Machine-learning estimates, not calculations

cubic Sr₃SnO(100)/monoclinic LuNbO₄(010) | estimated r2SCAN+rVV10 (remark: this method failed a lab check: work of separation) | work of separation: 1.49 J/m²
orthorhombic SrSn(001)/inverse perovskite Ti₃AlN(110) | estimated r2SCAN+rVV10 | work of separation: 1.91 J/m²